Q: What does ML-r2SCAN+rVV10 give for Tl2Sr(SeO3)2 [C2/m]?
A: The ΔEf is -1.38 eV atom⁻¹.

Task: estimate the ML-r2SCAN+U result for Mg and Hf on each other's sites in Mg2Hf3O8 [P63mc] (charge: 0).
Answer: antisite pair formation energy (nearby sites) 0.40 eV